Surrogate-model predictions

cubic V3Sn(100)/orthorhombic Ca2Ge(001) interface
functional: ML-predicted r²SCAN+rVV10
remark: this method failed a lab check: work of separation
work of separation: 1.87 J/m²

P63/mmc Zn(10-10) on Pm-3m HoMg(110)
functional: ML-predicted r²SCAN+rVV10
work of separation: 2.12 J/m²

tetragonal CuInSe2(110)/rhombohedral KBiS2(10-14) interface
functional: ML-predicted r²SCAN+rVV10
work of separation: 0.49 J/m²

tetragonal MgGeAs2(110)/cubic Li2S(110) interface
functional: ML-predicted r²SCAN+rVV10
work of separation: 1.05 J/m²

cubic NdSe(100)/trigonal BaZnO2(01-12) interface
functional: ML-predicted r²SCAN+rVV10
remark: this method failed a lab check: work of separation
work of separation: 1.46 J/m²

rhombohedral Ba2NF(0001)/trigonal SrZn2P2(0001) interface
functional: ML-predicted r²SCAN+rVV10
work of separation: 0.82 J/m²

W(100) (Im-3m)/orthorhombic IrSi(010) interface
functional: ML-predicted r²SCAN+rVV10
work of separation: 4.64 J/m²

trigonal PtSe2(0001)/tetragonal In(110) interface
functional: ML-predicted r²SCAN+rVV10
work of separation: 0.55 J/m²

cubic TiRe(110)/orthorhombic Ir3Si4(100) interface
functional: ML-predicted r²SCAN+rVV10
work of separation: 4.34 J/m²

CrB-structured YSi(010) covered by W(110)
functional: ML-predicted r²SCAN+rVV10
remark: this method has passed no lab check, and failed one on pairs that react
work of separation: 2.66 J/m²

Pm-3m Fe4N(100) on R-3m KHoS2(10-11)
functional: ML-predicted r²SCAN+rVV10
remark: this method failed a lab check: work of separation
work of separation: 1.38 J/m²

cubic Pb(100)/tetragonal BaHBr(001) interface
functional: ML-predicted r²SCAN+rVV10
remark: this method failed a lab check: work of separation
work of separation: 0.27 J/m²

cubic Cs(100)/cubic Cu(111) interface
functional: ML-predicted r²SCAN+rVV10
work of separation: 0.81 J/m²

I4/mmm TiAl3(001) on P21/c LaTaO4(100)
functional: ML-predicted r²SCAN+rVV10
remark: this method failed a lab check: work of separation
work of separation: 1.43 J/m²

C(0001) (graphite type) covered by Ru(0001)
functional: ML-predicted r²SCAN+rVV10
remark: this method failed its lab check
work of separation: 0.78 J/m²

hexagonal TaS2(0001)/cubic TiW(110) [bcc (110)] interface
functional: ML-predicted r²SCAN+rVV10
work of separation: 2.91 J/m²

rhombohedral KPrS2(10-14)/orthorhombic As2O5(100) interface
functional: ML-predicted r²SCAN+rVV10
work of separation: 1.55 J/m²

P-6m2 ZrTe(10-10) on P4/nmm NdOCl(001)
functional: ML-predicted r²SCAN+rVV10
remark: this method failed a lab check: work of separation
work of separation: 0.23 J/m²

rhombohedral Sr3P2O8(0001)/cubic SiC2N4(111) interface
functional: ML-predicted r²SCAN+rVV10
work of separation: 1.18 J/m²

tetragonal TaRu(101)/hexagonal ZrB2(11-20) interface
functional: ML-predicted r²SCAN+rVV10
work of separation: 4.6 J/m²

Pm-3m LaAlO3(110) on I41/amd TiO2(112)
functional: ML-predicted r²SCAN+rVV10
work of separation: 2.02 J/m²

W(111) (Im-3m)/rhombohedral KErS2(0001) interface
functional: ML-predicted r²SCAN+rVV10
remark: this method failed a lab check: work of separation
work of separation: 0.45 J/m²

cubic LaPd3(100)/cubic RbCl(100) interface
functional: ML-predicted r²SCAN+rVV10
remark: this method failed a lab check: work of separation
work of separation: 0.43 J/m²

hexagonal LiPd(10-10)/rhombohedral MgCN2(01-12) interface
functional: ML-predicted r²SCAN+rVV10
remark: this method failed a lab check: work of separation
work of separation: 0.78 J/m²